Properties predicted by machine learning for real and hypothetical materials (not calculations)

Crystal	Symmetry	Functional	Average linear thermal expansion coefficient at room temperature [ppm/K]
RbHS2O7	P-1	ML-DFT-r2SCAN	26